A fitted model's guesses for possibly hypothetical materials (not simulated directly)

When C14H26CoO20S2 (P-1, no. 2) is calculated with ML-r2SCAN+U, the hole mass is 12.1 m₀.
We ran ML-r2SCAN+rVV10 on Cs2Sc6S9 (P-31m, no. 162) and found that its plasma frequency is 2.34 eV.